Neural-network predictions for known or invented materials (not calculations)

At the ML-PBEsol+SOC level, Nd3ThN4 in No. 65 shows a resistivity ρ at 300 K of 25 micro-ohm cm. According to ML-r2SCAN meta-GGA, YPtSi3 in No. 107 has a resistivity ρ at 300 K of 24 micro-ohm cm. At the ML-r2SCAN meta-GGA level, Y2HfNi2 in No. 123 shows a resistivity ρ at 300 K of 57 micro-ohm cm. According to ML-DFT (PBEsol), Ba3Mg4Cr2Fe14 in No. 8 has a resistivity ρ at 300 K of 87 micro-ohm cm. At the ML-DFT (PBEsol) level, Ti9C6Bi2 in No. 65 shows a resistivity ρ at 300 K of 35 micro-ohm cm. According to ML-r2SCAN meta-GGA, YScGa in No. 189 has a resistivity ρ at 300 K of 97 micro-ohm cm. According to ML-r2SCAN meta-GGA, CaCu4Ga2 in No. 136 has a resistivity ρ at 300 K of 14 micro-ohm cm. According to ML-r2SCAN meta-GGA, Zr3Ta3N in No. 227 has a resistivity ρ at 300 K of 209 micro-ohm cm. According to ML-r2SCAN meta-GGA, shandite-type Ni3In2Se2 has a resistivity ρ at 300 K of 35 micro-ohm cm. At the ML-r2SCAN meta-GGA level, Ba2Sr13Ga2BiN5 in No. 6 shows a resistivity ρ at 300 K of 97 micro-ohm cm. According to ML-r2SCAN meta-GGA, PaOsSb3 in No. 35 has a resistivity ρ at 300 K of 107 micro-ohm cm. At the ML-DFT (PBEsol) level, Hf4Nb2V6Ag3Au9 in No. 164 shows a resistivity ρ at 300 K of 69 micro-ohm cm. At the ML-r2SCAN meta-GGA level, Ba4AuS3 in No. 47 shows a resistivity ρ at 300 K of 70 micro-ohm cm. According to ML-r2SCAN meta-GGA, MgNbZnIn in Cmm2 has a resistivity ρ at 300 K of 21 micro-ohm cm. At the ML-r2SCAN meta-GGA level, PdSe in No. 185 shows a resistivity ρ at 300 K of 51 micro-ohm cm. At the ML-DFT (PBEsol) level, AlCo2NiRuPt in No. 195 shows a resistivity ρ at 300 K of 33 micro-ohm cm. According to ML-r2SCAN meta-GGA, ScIrSi in No. 62 has a resistivity ρ at 300 K of 62 micro-ohm cm. According to ML-DFT (PBEsol), Fe5Ir in No. 65 has a resistivity ρ at 300 K of 13 micro-ohm cm. At the ML-DFT (PBEsol) level, HfPd2Ga2 in Pmmn shows a resistivity ρ at 300 K of 36 micro-ohm cm. At the ML-r2SCAN meta-GGA level, Hf3ScSb3Te2S4 in No. 12 shows a resistivity ρ at 300 K of 48 micro-ohm cm. At the ML-r2SCAN meta-GGA level, Mg3Tl4O12 in No. 229 shows a resistivity ρ at 300 K of 57 micro-ohm cm. According to ML-r2SCAN meta-GGA, BiPt2Pb15Se17 in No. 75 has a resistivity ρ at 300 K of 151 micro-ohm cm. At the ML-PBEsol+SOC level, TiV4W3 in P4/mmm shows a resistivity ρ at 300 K of 22 micro-ohm cm. At the ML-r2SCAN meta-GGA level, NdTmAl2PdAu in No. 12 shows a resistivity ρ at 300 K of 43 micro-ohm cm.